# Predictions of a model fitted to DFT for known or invented materials

ML-r²SCAN+rVV10 run on ZrCoBi(110) on a FeAl3Si2(001) substrate (remark: this method failed a lab check) finished: work of separation = 2.9 J/m²
ML-r²SCAN+rVV10 run on WN(0001) on a Ta2C(0001) substrate, lattice match 2 (remark: this method failed a lab check) finished: work of separation = 6.8 J/m²
ML-r²SCAN+rVV10 run on SrMoO4(001) on a tetragonal HfO2(001) substrate (remark: this method failed a lab check) finished: work of separation = 1.6 J/m²
ML-r²SCAN+rVV10 run on La2Si2O7(001) on a BaSnO3(110) substrate (remark: this method failed a lab check) finished: work of separation = 1.7 J/m²
ML-r²SCAN+rVV10 run on PdCoO2(01-12) on a Sr3V2O8(0001) substrate (remark: this method failed a lab check) finished: work of separation = 0.7 J/m²
ML-r²SCAN+rVV10 run on PtGe2(010) on a ThGe(100) substrate (remark: this method failed a lab check) finished: work of separation = 2.0 J/m²
ML-r²SCAN+rVV10 run on CoGa3(111) on a hexagonal MoTe2(0001) substrate (remark: this method failed a lab check) finished: work of separation = 0.6 J/m²
ML-r²SCAN+rVV10 run on Pnma Sb2Se3(100) on F-43m InSb(110) (remark: this method failed a lab check) finished: work of separation = 0.3 J/m²
ML-r²SCAN+rVV10 run on NbAs(001) on a PtIn2(111) substrate (remark: this method failed a lab check) finished: work of separation = 2.8 J/m²
ML-r²SCAN+rVV10 run on Mo5Si3(100) on a TiAl3(112) substrate (remark: this method failed a lab check) finished: work of separation = 3.5 J/m²
ML-r²SCAN+rVV10 run on P4/nmm LaOF(101) on Fm-3m TiN(100) (remark: this method failed a lab check) finished: work of separation = 1.1 J/m²
ML-r²SCAN+rVV10 run on MgSc2S4(110) on a PtS(101) substrate (remark: this method failed a lab check) finished: work of separation = 0.9 J/m²
ML-r²SCAN+rVV10 run on TaP(101) on an InGaZnO4(11-20) substrate (remark: this method failed a lab check) finished: work of separation = 2.0 J/m²
ML-r²SCAN+rVV10 run on PbS(111) on a PrPt2(110) substrate (remark: this method failed a lab check) finished: work of separation = 2.0 J/m²
ML-r²SCAN+rVV10 run on I-42d AgInSe2(101) on R-3m Ba3V2O8(01-12) (remark: this method failed a lab check) finished: work of separation = 0.7 J/m²
ML-r²SCAN+rVV10 run on Ba3W2O9(01-12) on a BaMoO3(110) substrate (remark: this method failed a lab check) finished: work of separation = 1.2 J/m²
ML-r²SCAN+rVV10 run on Mg4Nb2O9(0001) on a BaSe(100) substrate (remark: this method failed a lab check) finished: work of separation = 0.9 J/m²
ML-r²SCAN+rVV10 run on VN(100) on a Si2N2O(110) substrate (remark: this method failed a lab check) finished: work of separation = 1.8 J/m²
ML-r²SCAN+rVV10 run on P21/m TaSe3(10-1) on P21/c As2Se3(010) (remark: this method failed a lab check) finished: work of separation = 0.2 J/m²
ML-r²SCAN+rVV10 run on R-3m Ba3P2O8(0001) on Pnma GdGaO3(100) (remark: this method failed a lab check) finished: work of separation = 0.7 J/m²
ML-r²SCAN+rVV10 run on Pm-3m VRh3(111) on R-3c NaNO3(10-14), fit 2 (remark: this method failed a lab check) finished: work of separation = 1.5 J/m²
ML-r²SCAN+rVV10 run on ScPd3(100) on a TeO2(101) substrate (remark: this method failed a lab check) finished: work of separation = 2.1 J/m²
ML-r²SCAN+rVV10 run on SrF2(110) on a WC(10-11) substrate (remark: this method failed a lab check) finished: work of separation = 1.2 J/m²
ML-r²SCAN+rVV10 run on Pm-3m NdB6(111) on Fd-3m HfW2(111), fit 3 (remark: this method failed a lab check) finished: work of separation = 4.1 J/m²